{"compound": "SbRuZn6", "space_group": "P4/mmm", "method": "ML-r2SCAN", "largest sphere-integrated spin magnetic moment [μ_B]": 0.56}
{"compound": "MnMo2O8Pb", "space_group": "Cc, no. 9", "method": "ML-r2SCAN+U", "valence-band density-of-states effective mass [m_e]": 10.7}